Machine-learning estimates, not calculations

According to surrogate r2SCAN meta-GGA, Au migration by the interstitial mechanism in C (Fd-3m) (diamond-cubic, charge 0) has a migration barrier of 4.48 eV. According to surrogate HSE06 hybrid DFT, Al incorporated on the Si sublattice neighboring Zr incorporated on the Si sublattice in HfSiO4 (I41/amd) (remark: shallow levels aren't counted) has a charge-state transition level (0/-1) referenced to the VBM of 0.8 eV.